Learned estimates of DFT results for materials that may not exist:

compound; space group; functional; onset of direct absorption at 10 per μm [eV]
BeInAlSiAs4; I-4; ML-r²SCAN+rVV10 shifted to the HSE06 gap; 2.82
RbCoInF6; P4/nmm; ML-r²SCAN+U shifted to the HSE06 gap; 6.99
AcLa7Al11Bi3O33; P21; ML-r²SCAN shifted to the HSE06 gap; 5.13
MgGaTlTe3Se; P1; ML-r²SCAN+rVV10 shifted to the HSE06 gap; 2.18
NiV2O6; P-31m; ML-r²SCAN shifted to the HSE06 gap; 2.73
GeIrSe; P2_1; ML-r²SCAN shifted to the HSE06 gap; 1.82
Ga4GeAs2S; P-1; ML-r²SCAN+rVV10 shifted to the HSE06 gap; 2.39
As2H; C2/m; ML-r²SCAN+rVV10 shifted to the HSE06 gap; 2.47
FrBiCdF6 (francium bismuth cadmium fluoride); I-42d; ML-r²SCAN+rVV10 shifted to the HSE06 gap; 6.17
CuNiGeO4; P4_122; ML-r²SCAN+U shifted to the HSE06 gap; 2.99
CaCoS2O8; Cmmm; ML-r²SCAN+U shifted to the HSE06 gap; 6.67
CsDyZnSe3 (cesium dysprosium zinc selenide); Cmcm; ML-r²SCAN+rVV10 shifted to the HSE06 gap; 3.75
NaLiBr2 (sodium lithium bromide); I-42d; ML-r²SCAN+rVV10 shifted to the HSE06 gap; 6.48
Li2HgI4; I-42m; ML-r²SCAN+rVV10 shifted to the HSE06 gap; 3.54
Er2VO5; P21/c; ML-r²SCAN+U shifted to the HSE06 gap; 4.69
CsFrPb2Cl6 (cesium francium lead chloride); Pc; ML-r²SCAN shifted to the HSE06 gap with spin–orbit coupling; 3.32
InBiO2F2; P-4m2; ML-r²SCAN shifted to the HSE06 gap with spin–orbit coupling; 4.26
MgSeF6; R-3; ML-r²SCAN shifted to the HSE06 gap; 5.77
C6H15N3O9; P2_1; ML-r²SCAN+rVV10 shifted to the HSE06 gap; 6.04
MnTiO4; P42/m; ML-r²SCAN+U shifted to the HSE06 gap; 3.76
C9H6O4Si; P2_1/c; ML-r²SCAN+rVV10 shifted to the HSE06 gap; 4.23
Sr2GdNpO6 (strontium gadolinium neptunium oxide); Fm-3m; ML-r²SCAN shifted to the HSE06 gap; 4.93
HgRh2F9 (mercury rhodium fluoride); Pnn2; ML-r²SCAN shifted to the HSE06 gap; 1.83
Ca2Mg3H10 (calcium magnesium hydride); C2/m; ML-r²SCAN shifted to the HSE06 gap; 4.96